Machine-learning estimates for real and hypothetical materials:

When a dilute Ta impurity in Ni (Fm-3m) is calculated with ML-r2SCAN, the heat of solution from its element is -0.98 eV. When a dilute Ti impurity in Te (R-3m) is calculated with ML-r2SCAN+rVV10, the heat of solution from its element is -1.55 eV. When a dilute Te impurity in Rh (I4/mmm) is calculated with ML-r2SCAN, the heat of solution from its element is 0.50 eV. When a dilute As solute in Ru (P63/mmc) is calculated with ML-r2SCAN, the heat of solution from its element is 0.75 eV.